Values estimated by a neural network for known or invented materials

When orthorhombic V$_2$HgO$_6$ in #68 is calculated with ML-r2SCAN+rVV10, the predicted band gap is 2.0 eV.
We ran ML-r2SCAN+rVV10 on SrIn4Se7 in Pmn21 and found that its predicted band gap is 1.7 eV.
When tetragonal Al$_3$PdMo$_2$Y$_3$ in #123 is calculated with ML-DFT-r2SCAN, the predicted band gap is 0.0 eV.
When cubic Al$_{24}$Sr$_{16}$O$_{48}$Se$_3$Cl in #216 is calculated with ML-DFT-r2SCAN, the predicted band gap is 0.0 eV.